Machine-learning estimates, not calculations

* sphalerite ZnSe, 1NN complex of a single C interstitial with a single Se vacancy: ML-predicted HSE06 (remark: shallow levels aren't counted) +2/+1 thermodynamic level (from VBM) 0.85 eV
* 4H-SiC, Li atom at an interstitial site beside a F_C substitution: ML-estimated HSE06 (remark: shallow levels aren't counted) +4/+2 level, VBM-referenced 0.31 eV
* wurtzite ZnO (P63mc), nearest-neighbour pair of La at a site normally held by Zn and interstitial F: ML-HSE06 (remark: shallow levels aren't counted) ε(+1/0) referenced to the valence band edge 0.12 eV
* theta-Al2O3 (C2/m), complex of a carbon interstitial and interstitial manganese: ML-HSE06 (remark: shallow levels aren't counted) thermodynamic charge transition level (-1/-2) from the valence band 6.18 eV